Task: estimate the ML-r2SCAN with HSE06 band edges result for ZrN on ZnTe(001) (remark: this method failed a lab check).
Answer: electron barrier height 1.2 eV

Q: What does ML-r2SCAN with HSE06 band edges give for V2B3 on AlSb(110) (remark: this method failed a lab check)?
A: The electron barrier height is 0.8 eV.

Task: estimate the ML-r2SCAN with HSE06 band edges result for FeB4 on GaN(000-1) (remark: this method failed a lab check).
Answer: electron barrier height 0.1 eV

Task: estimate the ML-r2SCAN with HSE06 band edges result for the interface between Y5Sn3 and SiGe(100) (remark: this method failed a lab check).
Answer: electron barrier height 0.3 eV

Q: What does ML-r2SCAN with HSE06 band edges give for the interface between Sr5Si3 and BeTe(110) (remark: this method failed a lab check)?
A: The electron barrier height is 1.3 eV.

Task: estimate the ML-r2SCAN with HSE06 band edges result for Sc3Si5 on 4H-SiC(0001) (remark: this method failed a lab check).
Answer: electron barrier height 1.2 eV

Q: What does ML-r2SCAN with HSE06 band edges give for C49-TiSi2 on SiGe(001) (remark: this method failed a lab check)?
A: The electron barrier height is 0.6 eV.

Q: What does ML-r2SCAN with HSE06 band edges give for MoIr on ZnO(0001) (remark: this method failed a lab check)?
A: The electron barrier height is 0.4 eV.

Task: estimate the ML-r2SCAN with HSE06 band edges result for the interface between Pt2Te3 and InAlP2(110) (remark: this method failed a lab check).
Answer: electron barrier height 1.3 eV

Q: What does ML-r2SCAN with HSE06 band edges give for the interface between La4Rh3 and 4H-SiC(0001) (remark: this method failed a lab check)?
A: The electron barrier height is 1.1 eV.

Q: What does ML-r2SCAN with HSE06 band edges give for the interface between AuGa and BP(110) (remark: this method failed a lab check)?
A: The electron barrier height is 1.4 eV.

Q: What does ML-r2SCAN with HSE06 band edges give for the interface between GdSi and 4H-SiC(0001) (remark: this method failed a lab check; 4f levels left out)?
A: The electron barrier height is 1.0 eV.

Task: estimate the ML-r2SCAN with HSE06 band edges result for the interface between Ti2Pd3 and Si(100), with Zn segregation (remark: this method failed a lab check).
Answer: electron barrier height 0.5 eV

Task: estimate the ML-r2SCAN with HSE06 band edges result for the interface between Au2Bi and 4H-SiC(0001) (remark: this method failed a lab check).
Answer: electron barrier height 1.6 eV

Task: estimate the ML-r2SCAN with HSE06 band edges result for the interface between TiNi3 and AlAs(001) (remark: this method failed a lab check).
Answer: electron barrier height 0.9 eV

Q: What does ML-r2SCAN with HSE06 band edges give for the interface between TiFe and GaAs(110) (remark: this method failed a lab check)?
A: The electron barrier height is 0.4 eV.

Q: What does ML-r2SCAN with HSE06 band edges give for the interface between FeAs and ZnSe(001) (remark: this method failed a lab check)?
A: The electron barrier height is 1.3 eV.

Task: estimate the ML-r2SCAN with HSE06 band edges result for the interface between V3Rh and CdZnTe2(001) (remark: this method failed a lab check).
Answer: electron barrier height 0.9 eV

Q: What does ML-r2SCAN with HSE06 band edges give for the interface between PdSn4 and SiGe(110) (remark: this method failed a lab check)?
A: The electron barrier height is 0.8 eV.

Task: estimate the ML-r2SCAN with HSE06 band edges result for the interface between Nb3In and Si(100), with Te segregation (remark: this method failed a lab check).
Answer: electron barrier height 0.3 eV

Task: estimate the ML-r2SCAN with HSE06 band edges result for Ta3Sn on Ge(111) (remark: this method failed a lab check).
Answer: electron barrier height 0.6 eV

Q: What does ML-r2SCAN with HSE06 band edges give for the interface between LaRh3 and InGaAs2(001) (remark: this method failed a lab check)?
A: The electron barrier height is -0.3 eV.

Q: What does ML-r2SCAN with HSE06 band edges give for the interface between YIn and Cd2SeTe(001) (remark: this method failed a lab check)?
A: The electron barrier height is -0.3 eV.

Q: What does ML-r2SCAN with HSE06 band edges give for LaCu2 on GaAs(001) (remark: this method failed a lab check)?
A: The electron barrier height is 0.3 eV.